{"formula": "LiTiV2F15", "sg": "P-43m", "xc": "ML-DFT-HSE06", "predicted bandgap energy [eV]": 4.81}
{"formula": "MnMoSe4", "sg": "P-6m2", "xc": "ML-DFT-HSE06", "predicted bandgap energy [eV]": 0.53}
{"formula": "Cd7Ga4Ag4HgSe8S8", "sg": "Cm", "xc": "ML-G0W0 with spin-orbit coupling", "predicted bandgap energy [eV]": 1.40}
{"formula": "Na4Sr3Mn6CdP8", "sg": "P2_1/c", "xc": "ML-DFT-HSE06", "predicted bandgap energy [eV]": 1.54}
{"formula": "Hg2Mo2As3PSe4", "sg": "Pm", "xc": "ML-DFT-HSE06", "predicted bandgap energy [eV]": 0.94}
{"formula": "Tm2GeTe", "sg": "R-3m", "xc": "ML-DFT-HSE06", "remark": "4f levels left out", "predicted bandgap energy [eV]": 0.00}
{"formula": "γ-Sr2GeSe4", "xc": "ML-DFT-HSE06", "predicted bandgap energy [eV]": 2.77}
{"formula": "Cs3CrS4", "sg": "Aem2", "xc": "ML-DFT-HSE06", "predicted bandgap energy [eV]": 1.29}
{"formula": "Ba2Cu2O5", "sg": "Pna21", "xc": "ML-DFT-HSE06", "predicted bandgap energy [eV]": 2.73}
{"formula": "Y16GeC7S8", "sg": "P-1", "xc": "ML-DFT-HSE06", "predicted bandgap energy [eV]": 0.00}
{"formula": "ZnMn3N2", "sg": "P63/mmc", "xc": "ML-DFT-HSE06", "predicted bandgap energy [eV]": 0.00}
{"formula": "Na3Sn3SbI12", "sg": "Pm", "xc": "ML-DFT-HSE06", "predicted bandgap energy [eV]": 1.86}
{"formula": "KTlHgBr4", "sg": "P2_1/m", "xc": "ML-DFT-HSE06", "predicted bandgap energy [eV]": 3.38}
{"formula": "CsUSiO5(OH)", "sg": "P2_1", "xc": "ML-DFT-HSE06", "predicted bandgap energy [eV]": 4.23}
{"formula": "BaSrCdAs2", "sg": "Cmc2_1", "xc": "ML-HSE06 with spin-orbit coupling", "predicted bandgap energy [eV]": 1.07}
{"formula": "FeTh7Zr8O32", "sg": "I-42m", "xc": "ML-DFT-HSE06", "predicted bandgap energy [eV]": 2.56}